Estimates, from a fitted model

ML-estimated band gap [eV]
HoCdLiO$_{3}$: 4.08
In$_{2}$GeS$_{3}$: 1.59
Li2Sc2GeS6: 2.63
TaSb$_{4}$Ge$_{2}$Se$_{4}$: 0.67
orthorhombic PRb (#19): 1.32
AgCd2AlS4: 2.56
GaBa$_{2}$SbO$_{6}$: 2.98
Lu$_{4}$NdPr$_{3}$Se$_{12}$: 1.51
H8AuC2Cl2BrN4: 3.15
ordered MnGeAs$_{1.5}$P$_{0.5}$: 0.98
CsRbB$_{0.06}$P$_{1.94}$Se$_{8}$: 2.26
K3Y0.97Ce0.03P2O8: 7.61
hexagonal N$_{4}$GeC$_{4}$ (#186): 5.76
Cu1.92O0.72Te0.18N0.18: 1.60
Mg$_{0.4}$Zn$_{0.6}$O: 4.17
LaZn0.85Co0.15PO: 1.34